ML-r²SCAN gives the (10-1) facet of CuSb(PO4)2 in P21/m an ionisation energy of 6.74 eV. ML-r²SCAN gives the (100) surface of EuCu(PO4)(OH) in P212121 an ionisation energy of 5.81 eV.